Crystal & Space group & Case & Theory & Remark & Result \\
\hline
InFe2 & Fd-3m, no. 227 & - & ML-r²SCAN & - & formation energy per atom 0.15 eV/atom \\
Ti3C2Cl2 contact to 1L GeSe & - & - & ML-r2SCAN+rVV10 with HSE06 band edges & this method failed a lab check & barrier height Φ_Bn 1.33 eV \\
LuCN2 & Fd-3m, no. 227 & neutral V_N, μ_N at the N-rich limit & ML-r²SCAN & - & energy of formation 2.53 eV \\
Pb5Bi2S8 & Cmcm & - & ML-r2SCAN+rVV10 & - & predicted E_g 0.86 eV \\
Ba2CdSi2O7 & P-421m, no. 113 & - & ML-HSE06 & - & high-frequency dielectric constant ε_∞ 2.87 \\
cubic Li2AgSb(110)/monoclinic MgMoO4(010) interface & - & - & ML-r2SCAN+rVV10 with HSE06 band edges & - & valence band offset ΔE_v (positive if lower in MgMoO4) 4.86 eV \\
α-FeSi2 on CdSe(000-1) & - & - & ML-r²SCAN & - & interfacial energy γ 1.67 J/m^2 \\
film of largely disordered LaTc on HfSiO4, with 4.5 interfacial O atoms per nm² & - & - & ML-r²SCAN & a learned potential made the glass; this method failed a lab check & eWF 3.55 eV \\
amorphous SiO2/HfO2 interface modified by an oxide layer of 75 at.% Sc and 25 at.% Li on a cation basis & - & - & ML-r²SCAN & a learned potential made the glass; this method failed a lab check; the HfO2 is largely crystalline & shift in threshold voltage -0.406 V \\
GaAs–Ga0.8125In0.1875P heterointerface (substrate: InP(001)) & - & - & ML-HSE06 with spin–orbit coupling & this method failed a lab check & valence band offset ΔE_v (positive if lower in In0.1875Ga0.8125P) 0.28 eV \\
Mo2B/CdTe(001) Schottky junction & - & - & ML-r2SCAN with HSE06 band edges & this method failed a lab check & barrier height Φ_Bn 0.46 eV \\
TiB2/InAs(110) Schottky junction & - & - & ML-r²SCAN & - & interfacial energy γ 2.17 J/m^2 \\
amorphous Sn–Zn–Ge–Ga–O (15.5 at.% Sn, 10.6 at.% Zn, 6.4 at.% Ge, 5.3 at.% Ga and 62.3 at.% O) & - & - & ML-r2SCAN+rVV10 & a learned potential made the glass & formation energy E_f -1.74 eV/atom \\
amorphous Ta–Hf–Al–O (12.5 at.% Ta, 10.8 at.% Hf, 9.5 at.% Al and 67.2 at.% O) & - & - & ML-r2SCAN+rVV10 & a learned potential made the glass & formation energy E_f -3.30 eV/atom \\
BaPd3Hf2 (11-21) surface & P6/mmm, no. 191 & - & ML-r²SCAN & - & WF 3.15 eV \\
FrLiAl4Sb2Te4 & P1 & Fr on Sb's site, in the growth that favours it most & ML-r2SCAN+rVV10 with HSE06 band edges & further charges may be stable & energy of defect formation with the Fermi level at the gap centre 2.68 eV \\
AcAlMoO6 & P312, no. 149 & - & ML-r2SCANh & - & high-frequency dielectric constant ε_∞ 4.14 \\
Cs2Rb2Hf3Se14 (0 1 0) surface & Imm2, no. 44 & - & ML-r2SCAN+rVV10 & - & surface energy γ 0.26 J/m^2 \\
Ba6CdHg2As3P3 & C2 & - & ML-r2SCAN+rVV10 & - & direction-averaged phonon thermal conductivity of the isotopically pure crystal at room temperature from the Boltzmann transport equation with r2SCAN 0.92 W/m-K \\
ScTiF6·6H2O & R-3, no. 148 & - & ML-r2SCAN+rVV10 & - & bulk modulus B 21.7 GPa \\
LaGaO3(120) with a Nb(110) overlayer & - & - & ML-r2SCAN+rVV10 with HSE06 band edges & - & barrier height Φ_Bn 1.74 eV \\
ThNCl (0 0 1) surface & P4/nmm, no. 129 & - & ML-r²SCAN & - & surface energy γ 0.18 J/m^2 \\
Co2N & P42/mnm & - & ML-r²SCAN & - & shear modulus of elasticity 74 GPa \\
Pm-3m YAg(100) on I4/mmm Ca4Bi2O(001) & - & - & ML-r2SCAN+rVV10 with HSE06 band edges & this method failed a lab check & barrier height Φ_Bn 0.20 eV \\